Estimates, from a fitted model

ML-estimated Debye temperature [kelvin]
TaFe4Sb12 is 305
K3Ni7Se6S2 is 201
YRh0.95Ag0.05Si is 361
BaTbS3Ag is 252
Sn2Ti is 309
Nd2Pt2Se7 is 227
P2Ge2Ca is 377
Nb3Ge0.3Pt0.7 is 336
Mo0.91Re0.09 is 440
SnBi is 144
AlNi2 is 439
Ba3Gd2Cu6As8 is 258
NbV2 is 319
CaCuBr is 210
Al7Pd3 is 441
NbNi2Ge is 235
Se15Pt17 is 223
LaSi13 is 492
SrSnS2 is 240
CaMnRh4 is 316
Mn2O is 441
CaFe2 is 329
tetragonal Al21Ni8 (I4_1/a) is 542
LuGeBr is 193